Estimated by a model fitted to DFT

With estimated r²SCAN+rVV10, we obtain for Fd-3m LiZn(100) on C2/m TiO(20-1) a work of separation per unit area of 2.02 J m-2. Calculations on Im-3m Na(100) on top of Pm-3m BaMoO3(111) with estimated r²SCAN+rVV10 yield a work of separation per unit area of 1.06 J m-2.